At the ML-r2SCAN+rVV10 level, the Pt3Sn(111)/WC-terminated ζ-Fe2N-type W2C(110) interface (remark: this method failed a lab check) shows a W_sep of 3.8 J/m².
According to ML-r2SCAN+rVV10, the Pd(111)/Ta-terminated 211 MAX-type Ta2AlC(0001) interface (remark: this method failed a lab check) has a W_sep of 5.7 J/m².
According to ML-r2SCAN+rVV10, Y(0001) on Sr-ended SrSnO3(010) (orthorhombic perovskite structure) (remark: this method failed a lab check) has a W_sep of 2.0 J/m².
According to ML-r2SCAN+rVV10, CuPd(110) on TiO2-ended BaTiO3(001) (cubic perovskite structure) (remark: this method failed a lab check) has a W_sep of 1.5 J/m².
According to ML-r2SCAN+rVV10, the Pt(001)/anti-CdI2-type Ta2C(01−11) interface (remark: this method failed a lab check) has a W_sep of 5.1 J/m².
According to ML-r2SCAN+rVV10, the Ga(010)/α-MoB-type MoB(112) interface (remark: this method failed a lab check) has a W_sep of 2.7 J/m².
At the ML-r2SCAN+rVV10 level, the NiAl(110)/In2O3(11−20) (corundum type) interface (remark: this method failed a lab check) shows a W_sep of 2.0 J/m².
According to ML-r2SCAN+rVV10, the Rh(111)/Fe2P-type Pd2Si(10−11) interface (remark: this method failed a lab check) has a W_sep of 3.5 J/m².
According to ML-r2SCAN+rVV10, the In(101)/orthorhombic perovskite-type LaGaO3(010) interface (remark: this method failed a lab check) has a W_sep of 1.7 J/m².
At the ML-r2SCAN+rVV10 level, the Cu(001)/litharge-type PbO(001) interface (remark: this method failed a lab check) shows a W_sep of 0.7 J/m².
According to ML-r2SCAN+rVV10, the Pd(111)/ruthenium diboride-type OsB2(110) interface (remark: this method failed a lab check) has a W_sep of 4.1 J/m².
At the ML-r2SCAN+rVV10 level, the Ag(001)/B-terminated CuAl2-type Ta2B(001) interface (remark: this method failed a lab check) shows a W_sep of 2.6 J/m².